Surrogate-model predictions

SiC in F-43m, Au migration by the vacancy mechanism, 3C, on Si's site, paired with a vacancy of Si, charge +1 | ML-hybrid DFT (HSE06) | migration barrier: 4.58 eV